Properties predicted by machine learning for known or invented materials (not simulated directly)

crystal; functional; remark; work per unit area to separate the interface into two free surfaces [J m⁻²]
P63/mmc VP(10-10) on Pm-3m NdHg(110); ML-r2SCAN+rVV10; this method failed a lab check; 2.19